Estimates from a network trained on simulations for materials that may not exist:

Calculations on a β-Al1.25In0.25Ga0.5O3/β-Ga1.5Sc0.5O3 heterostructure, (−201) orientation, at the in-plane lattice constant of β-Al1.25In0.25Ga0.5O3 with an ML model of a dielectric-dependent hybrid + SOC (remark: this method failed a lab check) yield a hole barrier from the first layer into the second of -0.1 eV.
Calculations on a KTaO3/Pb0.5Sr0.5HfO3 heterostructure, (001) orientation, at the in-plane lattice constant of KTa0.5Nb0.5O3 with an ML model of a dielectric-dependent hybrid + SOC (remark: this method failed a lab check) yield a hole barrier from the first layer into the second of -1.0 eV.